To the reader: each result here is what a machine-learned model estimates the named functional would give, not a calculation or measurement. Some random noise has been added.

System: InGaAs2 (P-4m2) containing Sb substituting for As and a single Co interstitial as nearest neighbours (remark: all defects neutral); functional: ML-HSE06; pairwise binding energy: 0.57 eV.
The ML-HSE06 data give the pairwise binding energy for a complex of Si on the O sublattice and the Zr_i defect at nearest-neighbour separation in SrTiO3 (I4/mcm) (remark: all defects neutral) as 1.7 eV.
For a system consisting of Mg substituting for Ga and the As-on-P substitution on neighbouring sites in zinc-blende GaP, the ML-HSE06 neutral-pair binding energy (positive when the pair is more stable than its separate neutral parts) is about 0.5 eV.
If ML-HSE06 is used for a complex of the F vacancy and substitutional Ru on the Ca site at nearest-neighbour separation in fluorite CaF2, the resulting pair dissociation energy (energy needed to split the neutral pair into isolated neutral defects) is about 0.57 eV.
Method: ML-HSE06; property: pair binding strength (energy by which the neutral pair lies below its separate neutral constituents); structure: a single Be atom replacing Zn directly beside a vacancy left by a missing In atom in crystalline InGaZnO4, with Ga and Zn ordered in rows; value: 0.1 eV.
[ML-HSE06] The pair binding energy for an extra Zn atom between lattice sites adjacent to one Pd atom in an interstitial position in C (remark: all defects neutral) is 3.6 eV.
At the ML-HSE06 level, the pair binding energy for the P-on-Ga substitution and interstitial B in adjacent positions in the Ga2O3 (C2/m) lattice (remark: all defects neutral) is 0.3 eV.
The value we adopt for the ML-HSE06 defect-pair binding energy (all species neutral, positive for attraction) of the nearest-neighbour pair of As substituting for O and the Se-on-O substitution in GeO2 (P3121) is 0.30 eV.
The entry for Nb at a site normally held by Si and a vacancy on the Zr sublattice side by side in ZrSiO4 (I41/amd) (remark: all defects neutral) records the ML-HSE06 defect-defect binding energy as 6.0 eV.
